Estimated by a model fitted to DFT

1. baddeleyite-type HfO2, Y substituting for Hf beside a S atom occupying an O site: ML-estimated HSE06 (remark: shallow levels aren't counted) +5/+3 level, VBM-referenced 1.23 eV